Values estimated by a neural network for possibly hypothetical materials (not calculations)

LaFe2Au4 [I4/mmm]
functional: ML-DFT-r2SCAN
N(EF) with SOC: 0.578 per eV per atom

Ca3Fe2In [Immm]
functional: ML-DFT-r2SCAN
N(EF) with SOC: 0.616 per eV per atom

Hf2GaCoNi2Rh2 [P1]
functional: ML-DFT-r2SCAN
N(EF) with SOC: 0.324 per eV per atom

Co2ZnC [R3m]
functional: ML-DFT-r2SCAN
N(EF) with SOC: 0.456 per eV per atom

CaY2In3Pd6 [R3m]
functional: ML-DFT-r2SCAN
N(EF) with SOC: 0.517 per eV per atom

LuK2 [Cmce]
functional: ML-r²SCAN+rVV10
N(EF) with SOC: 0.85 per eV per atom

AgAu5Se3 [P-4m2]
functional: ML-r²SCAN+rVV10
N(EF) with SOC: 0.078 per eV per atom

CuAu2GeS4 [I-4]
functional: ML-DFT-r2SCAN
N(EF) with SOC: 0.69 per eV per atom